These calculated values have been blurred a little, so none is exact.

The approximate DFT-HSE06 functional places the transition level below conduction band (-1/-2) for the (V_Al–Hf_Al) defect complex in aluminium nitride at 3.21 eV.
Method: approximate DFT-HSE06; property: binding energy (positive if they attract) (between neutral defects); structure: Ga on Zn's site next to Sn on Zn's site in wurtzite ZnO (P63mc); value: about -0.05 eV.
For reference, the approximate DFT-r2SCAN migration barrier (along [0 1 0]) for Ag migration by the interstitial mechanism in Ga2O3 (C2/m, β-phase, charge +1) is 0.3 eV.
The binding energy (positive if they attract) (between neutral defects) that approximate DFT-HSE06 assigns to the (H_i–F_i) defect complex in elemental silicon is 1.89 eV.
For F on O's site next to a vacancy of O in Si2N2O (Cmc21), we find the approximate PBE0 binding energy (positive if they attract) (F_O(+1) + v_O(0) → F_O–v_O(+1)) to be -0.26 eV.
Approximate DFT-HSE06 puts the binding energy (positive if they attract) (O_F(+1) + v_Ca(+1) → O_F–v_Ca(+2)) for the (V_Ca–O_F) defect complex in fluorite calcium difluoride (remark: O_F–v_Ca can rearrange into a lower defect; the host may rearrange around O_F(+1); the host may rearrange around v_Ca(+1); a lower state of v_Ca(+1) may be missing) at 2.56 eV.
For the (Zn_Ga–Mn_Ga) defect complex in gallium mononitride, we find the approximate DFT-HSE06 binding energy (positive if they attract) (between neutral defects) to be 1.06 eV.
Within approximate r2SCAN+rVV10 with HSE06 band edges, the electron barrier from the lower sheet into the upper for MgAl2Se4 on MoTeS comes to 1.5 eV.
This section concerns the Sb-for-Ge substitution at plane 4, site 6 (2 Ge + 2 Si coordination) in wide sample 6 of the a-Ti0.50(Si,Ge)0.50-on-Si0.5Ge0.5 contact, whose shift of the electron barrier in approximate r2SCAN (VASP, relaxed) is about -0.48 eV.
